A fitted model's guesses for possibly hypothetical materials (not first-principles results):

* rhombohedral Y-Ru-Cu compound Y₂Ru₃Cu (space group R3̄m, no. 166): ML-DFT-r2SCAN incompressibility 153 GPa
* In₀.₄₃₇₅Al₀.₅₆₂₅Sb/In₀.₄₃₇₅Al₀.₅₆₂₅As₀.₈₇₅Sb₀.₁₂₅ heterojunction grown on In₀.₇₅Al₀.₂₅As(001): ML-HSE06+SOC (remark: this method failed a lab check) valence band offset of the first layer with respect to the second layer 0.8 eV
* DyZnAsO (space group P63mc), interstitial Mg: an ML model of the study of a defect (r2SCAN, against HSE06's band edges) (remark: further charges may be stable) defect formation enthalpy at mid-gap E_F under the growth conditions most favourable to the defect 3.6 eV
* amorphous hafnium-tellurium (51 at.% Hf and 49 at.% Te): ML-r2SCAN+rVV10 (remark: a learned potential made the glass) tensile modulus 63 GPa
* Fm3̄m ThO₂(110) on a Fd3̄m Si(100) substrate, fit 3: ML-r2SCAN+rVV10 with HSE06 band edges valence band offset of the film with respect to the substrate -3.8 eV
* I4/mmm Sm₂O₂Te(102) contacted by Pm3̄m NbIr₃(100): ML-r2SCAN+rVV10 with HSE06 band edges (remark: this method failed a lab check; 4f levels left out) electron barrier height 0.8 eV
* rhombohedral ZnFeO₂ (zinc iron oxide) (space group R3̄m, no. 166), (112̄0)-oriented surface, from the bulk band edges: ML-r2SCAN+U ionization potential (IP) 4.3 eV
* rhombohedral Ga1 N5 Na1 Sc1 Zr2 (space group R3m, no. 160), (101̄1)-oriented surface: ML-DFT-r2SCAN ionization potential (IP) 3.9 eV
* orthorhombic Bi2 Ge12 Li10 Sb3 Th15 (space group Immm, no. 71): ML-DFT-r2SCAN incompressibility 74 GPa
* P4/nmm SnO(001) contacted by Pm3̄m TbHg(100): ML-r2SCAN+rVV10 with HSE06 band edges (remark: this method failed a lab check; 4f levels left out) electron barrier height -0.1 eV
* cubic Ba₂CaH₆ (barium calcium hydride) (space group Fm3̄m, no. 225): ML-DFT-r2SCAN effective mass of holes 0.7 m₀
* tetragonal FrRb₄H₅ (francium rubidium hydride) (space group P4₂/m, no. 84): ML-r2SCAN+rVV10 estimated bandgap energy 2.8 eV
* Cs4Dy3YSe2S6 (space group C2221), (011) surface: ML-DFT-r2SCAN E_surf 0.4 J/m²
* tetragonal Ga-Pt compound GaPt (space group P4/mmm, no. 123), (103)-oriented surface: ML-DFT-r2SCAN E_surf 1.0 J/m²
* Pnnm InS(100) on a R3̄m Al₄C₃(0001) substrate: ML-r2SCAN+rVV10 with HSE06 band edges valence band offset of the film with respect to the substrate -1.9 eV
* monoclinic MgZn₂As₂ (magnesium zinc arsenide) (space group P2₁/c, no. 14): ML-DFT-r2SCAN shear modulus 32 GPa
* orthorhombic W₁₂Al₃Ge (tungsten aluminum germanide) (space group Pmmm, no. 47): ML-DFT-r2SCAN Drude plasma frequency 4.3 eV
* Suzuki-type Na₆MgCl₈, point defect Se_Cl: ML-r2SCAN with HSE06 band edges (remark: further charges may be stable) E(+1/0) - E_VBM 1.9 eV
* tetragonal YCo₄Si₂ (yttrium cobalt silicide) (space group P4₂/mnm, no. 136): ML-DFT-r2SCAN estimated bandgap energy 0.0 eV
* orthorhombic O5 Pb3 Te1 (space group Cmc2₁, no. 36): ML-r2SCAN+rVV10 estimated bandgap energy 2.6 eV
* amorphous Si61Al32Sr7 oxynitride with 41% N: ML-r2SCAN+rVV10 (remark: a learned potential made the glass) ρ 3.0 g/cm³
* orthorhombic S2 Se1 Sr1 Zr1 (space group Pnma, no. 62): ML-r2SCANh ion-clamped dielectric constant 7.5
* BaSi2S5 (space group P41212): ML-r2SCAN+rVV10 effective mass of holes 2.6 m₀
* monoclinic Hf₂AuSb₄ (hafnium gold antimonide) (space group C2/m, no. 12): ML-r2SCAN+rVV10 estimated bandgap energy 0.0 eV
* tetragonal N1 O1 Sb1 Sr4 (space group I4mm, no. 107): ML-r2SCAN+rVV10 effective mass of holes 0.5 m₀
* LaC₂ on β-Ga₂O₃(100): ML-r2SCAN with HSE06 band edges (remark: this method failed a lab check) electron barrier height 0.0 eV
* orthorhombic Nd₂NiO₄ (space group Cmce, no. 64): ML-r2SCAN+U effective mass of holes 1.1 m₀
* rhombohedral K₃Sc₃NpTe₈ (potassium scandium neptunium telluride) (space group R3̄m, no. 166): ML-HSE06 with spin-orbit coupling where it matters, averaged at 300 K, over all directions ⟨m_h*⟩ (HSE06) 0.7 m₀
* tetragonal Ba-Ag-Sn-Bi compound Ba₂Ag₄SnBi₃ (space group P4̄m2, no. 115): ML-r2SCAN+rVV10 estimated bandgap energy 0.0 eV
* CuSiAsSe (space group Pmn21): ML-DFT-HSE06 formation energy per atom -0.3 eV/atom
* ZrSi3 on amorphous SiO2: ML-DFT-r2SCAN (remark: a learned potential made the glass) unrelaxed W_ad 0.6 J/m²
* Ga5As3Se3 (space group P1): ML-r2SCAN+rVV10 formation energy per atom -0.5 eV/atom